Task: estimate the ML-r²SCAN result for Ba4As2O (I4/mmm).
Answer: energy separation to the next conduction band 0.51 eV

Task: estimate the ML-r2SCAN+rVV10 result for InScP2Se6 (P-31c).
Answer: energy separation to the next conduction band 0.15 eV

Q: What does ML-r2SCAN+rVV10 give for the barium calcium cadmium arsenide BaCaCdAs₂ (Cmc2₁)?
A: The energy separation to the next conduction band is 0.59 eV.

Q: What does ML-r2SCAN+rVV10 give for C₁₃H₂₁Cl₂FN₂Pt (P1̄)?
A: The energy separation to the next conduction band is 0.16 eV.

Task: estimate the ML-r2SCAN+rVV10 result for BaAg2SnSe4 (Ama2).
Answer: energy separation to the next conduction band 0.64 eV

Q: What does ML-r2SCAN+rVV10 give for SrAg₂SiTe₄ (I4̄2m)?
A: The energy separation to the next conduction band is 1.56 eV.

Q: What does ML-r²SCAN give for the calcium yttrium hydride CaY₂H₈ (P4̄b2)?
A: The energy separation to the next conduction band is 0.76 eV.

Q: What does ML-r2SCAN+rVV10 give for the strontium bismuth copper telluride SrBiCuTe₃ (P2₁/m)?
A: The energy separation to the next conduction band is 0.24 eV.

Q: What does ML-r2SCAN+rVV10 give for PdHf2S6 (P3)?
A: The energy separation to the next conduction band is 0.17 eV.

Q: What does ML-r²SCAN give for the calcium lanthanum ruthenium oxide Ca₂LaRuO₆ (P2₁)?
A: The energy separation to the next conduction band is 0.02 eV.

Q: What does ML-r2SCAN+rVV10 give for Sr₃As₄P₆ (P2₁/m)?
A: The energy separation to the next conduction band is 0.19 eV.

Task: estimate the ML-r2SCAN+rVV10 result for TaP₄Po₆Cl₅ (P1̄).
Answer: energy separation to the next conduction band 0.22 eV

Q: What does ML-r2SCAN+rVV10 give for C11Rb15N3O6 (P-1)?
A: The energy separation to the next conduction band is 0.06 eV.

Task: estimate the ML-r2SCAN+rVV10 result for CaYPtF9 (P3).
Answer: energy separation to the next conduction band 0.02 eV

Task: estimate the ML-r2SCAN+rVV10 result for CaKAsS₄ (P2₁/m).
Answer: energy separation to the next conduction band 0.38 eV

Q: What does ML-r2SCAN+rVV10 give for the thallium chloride TlCl₂ (Fmmm)?
A: The energy separation to the next conduction band is 1.51 eV.

Task: estimate the ML-r²SCAN result for Ca2ScF7 (P21/c).
Answer: energy separation to the next conduction band 0.01 eV

Q: What does ML-r2SCAN+rVV10 give for AtCdBr₂Cl (Cm)?
A: The energy separation to the next conduction band is 1.37 eV.

Q: What does ML-r2SCAN+rVV10 give for P₁₄H₆Br₂S₄ (P1̄)?
A: The energy separation to the next conduction band is 0.10 eV.

Task: estimate the ML-r2SCAN+rVV10 result for the thallium lead cerium sulfide Tl₂PbCeS₄ (P2/m).
Answer: energy separation to the next conduction band 0.00 eV

Q: What does ML-r2SCAN+rVV10 give for the mercury cadmium telluride HgCdTe₂ (Pm)?
A: The energy separation to the next conduction band is 1.20 eV.

Q: What does ML-r2SCAN+rVV10 give for K3Ba2PaTe6 (C2/m)?
A: The energy separation to the next conduction band is 0.08 eV.

Task: estimate the ML-r2SCAN+rVV10 result for AlZnNOF₆ (Pnma).
Answer: energy separation to the next conduction band 0.01 eV

Q: What does ML-r²SCAN give for the silver cerium magnesium sulfide Ag₂CeMgS₄ (P2/m)?
A: The energy separation to the next conduction band is 0.00 eV.

Task: estimate the ML-r²SCAN result for RbLuSe₂O₈ (P3̄).
Answer: energy separation to the next conduction band 1.17 eV

Task: estimate the ML-r²SCAN result for SnMg₂Ge₄P₆N₄ (R3̄).
Answer: energy separation to the next conduction band 0.23 eV

Q: What does ML-r²SCAN give for the magnesium scandium oxide MgSc₂O₄ (C2/c)?
A: The energy separation to the next conduction band is 0.07 eV.

Task: estimate the ML-r2SCAN+rVV10 result for Si₂TeS₃ (C2).
Answer: energy separation to the next conduction band 0.63 eV

Q: What does ML-r²SCAN give for RbH₂AsO₃Se (P3̄1m)?
A: The energy separation to the next conduction band is 1.45 eV.

Q: What does ML-r²SCAN give for the zirconium indium gallium oxide ZrInGa₄O₉ (P1)?
A: The energy separation to the next conduction band is 1.59 eV.

Q: What does ML-r²SCAN give for the copper cadmium gallium sulfide CuCd₂GaS₄ (I4̄2m)?
A: The energy separation to the next conduction band is 1.74 eV.

Task: estimate the ML-r2SCAN+rVV10 result for BaTiS3 (Pnma).
Answer: energy separation to the next conduction band 0.04 eV